Estimates for ideal, clean interfaces

Formula	Method	Remark	Separation work [J m⁻²]
tetragonal FePt(101) on tetragonal FeF$_2$(101)	surrogate r2SCAN+rVV10	this method failed a lab check: work of separation	1.38
W(110) [Pm-3n] on hexagonal Ti(10-10)	surrogate r2SCAN+rVV10	-	5.23
hexagonal AuSn(10-10) on hexagonal SrPd$_5$(10-10)	surrogate r2SCAN+rVV10	-	3.23
tetragonal MoSi$_2$(110) on cubic ZnS(111)A	surrogate r2SCAN+rVV10	this method failed a lab check: work of separation	1.13
hexagonal La(0001) on cubic NdZn(111)	surrogate r2SCAN+rVV10	-	2.07
monoclinic Pt$_3$Si(110) on cubic ZrO$_2$(111)	surrogate r2SCAN+rVV10	this method failed a lab check: work of separation	1.17
cubic TmIn$_3$(110) on cubic Pt(110)	surrogate r2SCAN+rVV10	-	4.26
cubic ScRh$_3$(110) on cubic PbTe(110)	surrogate r2SCAN+rVV10	this method failed a lab check: work of separation	2.01
Fd-3m LiGa(110) on I-4 ZnIn2Te4(100)	surrogate r2SCAN+rVV10	this method failed a lab check: work of separation	0.9
Cmc21 Si2N2O(100) on Cmcm InPO4(010)	surrogate r2SCAN+rVV10	-	2.82
Fm-3m LaTe(100) on Pm-3m SrZrO3(100)	surrogate r2SCAN+rVV10	this method failed a lab check: work of separation	0.95
monoclinic Ta$_2$O$_5$(100) on orthorhombic ScAlN$_2$(010) [wurtzite (10-10)]	surrogate r2SCAN+rVV10	-	2.03
hexagonal NbGe$_2$(0001) on tetragonal Sn(101)	surrogate r2SCAN+rVV10	-	1.79
hexagonal PdTe(10-10) on cubic ThP(100)	surrogate r2SCAN+rVV10	-	1.15
cubic MgCu$_2$(111) on cubic ZnTe(111)A	surrogate r2SCAN+rVV10	this method failed a lab check: work of separation	1.25
tetragonal Ta$_2$B(001) on TaN(11-20) [P-62m]	surrogate r2SCAN+rVV10	-	4.94